Estimates, from a fitted model

Columns: ML-estimated band gap [eV]; ML-estimated total thermal conductivity [W/(cm K)]; ML-estimated heat of formation [eV/atom]; ML-estimated volume per atom [Å³ per atom]
Yb0.12Gd1.88Te3 (P-4m2): 0.70 0.0092 -1.58 31.1
MnAl2NiO6: 2.1 0.0473 -2.53 9.08
RbGa0.03CoB2.97O6: 3.5 0.0316 -2.39 12.13
Na2Ge2ZnTe6: 1.1 0.0069 -0.45 31.1
Mn2TeS: 2.2 0.0216 -0.74 23.3
NdSe1.92S0.08: 1.1 0.0122 -1.82 24.5
Sr2TeO: 3.2 0.0288 -2.50 26.7
Ba2GaAlS5 (Cmc21): 3.6 0.0096 -1.81 25.4
Gd4Zn3Ag6Ge3S18: 2.5 0.0060 -1.03 21.1
Cs4Fe2Se0.1S4.9 (P-1): 1.4 0.0103 -1.16 32.3
Cd0.88Cu0.12S: 1.9 0.0342 -0.70 23.5
LiAg3HfSe4: 1.9 0.0057 -0.78 24.4
BAg2S3: 2.5 0.00443 -0.28 18.88
Tl2GeSe3: 1.4 0.00407 -0.38 29.0
K0.1Na0.9SbO3 (R-3): 3.9 0.0478 -1.86 13.39
LuAgS2: 2.6 0.0124 -1.49 21.7